# Properties predicted by machine learning (not simulated directly)

Compound; Space group; Case; Theory; Remark; Result
CaZn2Se3; Cc; (010) surface; an ML model of the study of adsorption in HSE06 (starting from r2SCAN+rVV10's structures); -; hybrid-DFT (HSE06) adsorption energy for *O 1.69 eV
Rb2HgCd2Te4; I222; -; ML-r2SCAN+rVV10; -; conduction-band effective mass 0.261 m0
Sr2Al12InCo8Pt7; P-6; -; ML-r2SCAN; -; predicted E_g 0.00 eV
rhombohedral Ta4K2O11; #167; (10-11) surface plane, from the bulk band edges; ML-r2SCAN; -; E_vac − E_VBM 6.87 eV
Mg2LuAlSe2S2; C2; -; ML-HSE06; -; electronic dielectric constant 6.07
amorphous Sc-Nb-O-N (cation ratio Sc:Nb = 75:25, N/(N+O) = 0.36); -; -; ML-r2SCAN; a learned potential made the glass; predicted E_g (with band tails) 2.56 eV
amorphous Sb71Sn29 oxide; -; -; ML-r2SCAN+rVV10; a learned potential made the glass; density 5.96 g/cc
P42/mnm MgF2(100) on P-3m1 Nd2O2Se(01-11); -; -; ML-r2SCAN+rVV10 with HSE06 band edges; 4f levels left out; valence band step from Nd2O2Se to MgF2 -5.56 eV